These calculated values have been blurred a little, so none is exact

With approximate HSE06, we obtain for C replacing a Si atom next to an extra, interstitial N atom in silicon a binding energy for E_F pinned at mid-gap of 0.83 eV.
With approximate HSE06, we obtain for the 1NN complex of Al on the Hf sublattice with one Ba atom in place of a host Hf atom in monoclinic HfO2 (remark: the host may rearrange around Al_Hf–Ba_Hf(0); the host may rearrange around Ba_Hf(0)) a binding energy (positive if they attract) (between neutral defects) of 2.04 eV.
With approximate HSE06, we obtain for a complex of the C-on-Si substitution and an interstitial C atom at nearest-neighbour separation in 4H-SiC a binding energy of the -1 complex of 3.32 eV.
With approximate HSE06, we obtain for the As_Si-P_Si complex in alpha-quartz SiO2 (space group P3221) (remark: the host may rearrange around As_Si–P_Si(-2)) a binding energy (positive if they attract) (As_Si(-1) + P_Si(-1) → As_Si–P_Si(-2)) of 0.11 eV.
With approximate HSE06, we obtain for a rhenium atom occupying a tungsten site paired with a V_Se vacancy in bulk 2H-WSe2 (remark: the donor level of Re_W is probably too deep) an energy lowering upon pairing, Re_W(0) + v_Se(-1) → Re_W–v_Se(-1) of 0.75 eV.
Calculations on a nearest-neighbor pair of a H_i interstitial and a nitrogen atom occupying an oxygen site in bixbyite Sc2O3 with approximate HSE06 yield a binding energy with pair and constituents neutral of 4.88 eV.
With approximate HSE06, we obtain for a complex of Ga substituting for Al and a missing N atom in wurtzite AlN a complex binding energy for total charge +2 of 0.32 eV.
Calculations on substitutional Mg on the Zr sublattice paired with Ti replacing a Zr atom in monoclinic ZrO2 with approximate HSE06 yield a binding energy (positive if they attract) (Fermi level at the conduction band's bottom) of -0.73 eV.
With approximate HSE06, we obtain for the 1NN complex of the Ti-on-Hf substitution with Y substituting for Hf in HfZrO4 (space group Pc) (an ordered alloy) a binding energy (positive if they attract) (Ti_Hf(0) + Y_Hf(-1) → Ti_Hf–Y_Hf(-1)) of 0.24 eV.